Surrogate-model predictions

ML-r2SCAN+rVV10 run on Sr(10-11) on a NiSi2(111) substrate finished: ideal work of separation (W_sep) = 2.08 J/m^2
ML-r2SCAN+rVV10 run on Cmcm Hf3AlN(001) on Pbam Y4C5(010) finished: ideal work of separation (W_sep) = 3.47 J/m^2
ML-r2SCAN+rVV10 run on Nb5Se4(100) on a Fe2B(101) substrate finished: ideal work of separation (W_sep) = 1.65 J/m^2
ML-r2SCAN+rVV10 run on Pd7Se2(001) on an AlP(100) substrate (remark: this method failed a lab check: work of separation) finished: ideal work of separation (W_sep) = 3.12 J/m^2
ML-r2SCAN+rVV10 run on Au(111) deposited on ThO2(110) (remark: this method failed a lab check: a work of adhesion's change between two substrates) finished: separation work = 0.92 J/m^2
ML-r2SCAN+rVV10 run on CuTe(001) on a SrSn(001) substrate finished: ideal work of separation (W_sep) = 0.55 J/m^2
ML-r2SCAN+rVV10 run on Pd(111) on a LaNbO4(110) substrate (remark: this method failed a lab check: work of separation) finished: ideal work of separation (W_sep) = 1.04 J/m^2
ML-r2SCAN+rVV10 run on Pt(100) on a NiSi(111) substrate finished: ideal work of separation (W_sep) = 4.79 J/m^2
ML-r2SCAN+rVV10 run on BeAl2O4(100) on a MgF2(101) substrate finished: ideal work of separation (W_sep) = 1.59 J/m^2
ML-r2SCAN+rVV10 run on tetragonal YSi2(001) on a BaWO4(001) substrate (remark: this method failed a lab check: work of separation) finished: ideal work of separation (W_sep) = 0.63 J/m^2
ML-r2SCAN+rVV10 run on Bi3Se4(0001) on an YH2(110) substrate finished: ideal work of separation (W_sep) = 2.05 J/m^2
ML-r2SCAN+rVV10 run on BaSe3(100) on a WS2(0001) substrate finished: ideal work of separation (W_sep) = 0.24 J/m^2
ML-r2SCAN+rVV10 run on Im-3m Li(110) on P2/c GdTaO4(001) (remark: this method failed a lab check: work of separation) finished: ideal work of separation (W_sep) = 1.47 J/m^2
ML-r2SCAN+rVV10 run on Fm-3m Pb(111) on Im-3m W(111) finished: ideal work of separation (W_sep) = 2.71 J/m^2
ML-r2SCAN+rVV10 run on Cu6Sn5(100) on a PtAl(110) substrate finished: ideal work of separation (W_sep) = 2.61 J/m^2
ML-r2SCAN+rVV10 run on Y2C(0001) on a RbHoO2(0001) substrate (remark: this method failed a lab check: work of separation) finished: ideal work of separation (W_sep) = 0.24 J/m^2